Estimates, from a fitted model

ML-estimated formation enthalpy per atom [eV atom⁻¹]
ReNF4 | -1.70
Ta3O | -1.03
K2RbNdCl6 | -2.42
CaH4I2O2 | -1.34
Sm11Mg4Bi4P6 | -1.21
BrNO | 0.08
VN2 | -0.56
tetragonal BaCu2O4 (I41/a, tetragonal) | -1.46
Rb2NaLuBr6 | -2.10
B2K3NdO6 | -2.75
Cs3ReN2O10 | -1.31
Cs2K6Hg2Pt3Br24 | -1.13
CaSrAs2O7 | -2.39
Sn2FeNi (Pm-3m) | -0.12
Mg0.2Ga2.8O4 | -2.30
MgTl2Te4 | -0.40
Cu7Sn2 | -0.04
BaGa13 | -0.18
Ti2N2O | -2.05
V0.3Nb0.7 | -0.02
TlAu2I7 | -0.18
AgF4Pr | -3.25
Cs3NdAg3I9 | -1.23
BiH3 | 0.28
Ag11Rh2 | 0.07
NdCrHO5 | -2.34
InPd3 | -0.48
Tm2Zn3As4 | -0.82
TbTc2 | -0.18
Gd3I2F19 | -2.97
Al6Co3Ru2O16 | -2.47
Y(BO2)3 | -3.08